Estimates, from a fitted model

Each compound, then its ML-estimated Debye temperature [K]
Ta3Ag7 250
Cd2Sn 180
PAl₁.₂₂Cu₀.₇₈ 420
CaAg₂O₄ 360
Cr₂ErB₂ 500
ScIn 260
Pb1.38Bi0.62V (I4/mcm) 140
Li₂PPt₃ 230
Pr₃Sb₅Sc 240
Cs3GdAs2S8 160
NdNiGe 260
Ag₀.₈Cu₁.₂GeTe₃ 180
LiTe₅Au 170
Tl(FeSe)₂ 170
K₂Li₁₄Gd₃O₁₄ 550
Sr₃PbPtO₆ 330
YbB₂Rh₃ 410
Gd₅Sn₂Pt 190
BaFe₃P₃O₁₃ 480
SmFeCl3 220
CoTi2HPb2O9 360
SnIr2C 230
SbRu₂ 300
Dy₃TlZn₉ 270
Pt₃(PbSe)₂ 160
LuB₂Ni₂N 390
LaIr₃Ga 230
Mn₀.₅Co₀.₅HGe 390
Ni₀.₈₈Co₀.₁₂S₂ 420
InGaNi 300
LaP₂Pr₃Rh₂ 210
Cu₁₇Se₁₅ 220